Estimates from a network trained on simulations for possibly hypothetical materials.

[ML-r²SCAN] RuSnLi4O6 (space group C2): effective mass of electrons = 7.3 mₑ
[ML-r2SCAN+U] Cu6Tl4O5 (space group P31c): effective mass of electrons = 0.75 mₑ
[ML-r2SCAN+U] Pd3NiCdO8 (space group R-3m): effective mass of electrons = 1.32 mₑ
[ML-r2SCAN+rVV10] Tl2UO2F4 (space group C2/m): effective mass of electrons = 35 mₑ